| compound | space group | theory | estimated electronic band gap [eV] |
|---|---|---|---|
| Hf3In3Zr2 | P-62m | ML-DFT (r2SCAN) | 0.00 |